Surrogate-model predictions

monoclinic HfO2, N on O moving with a neighbouring V_O in charge state -1; ML-r2SCAN; migration enthalpy: 3.03 eV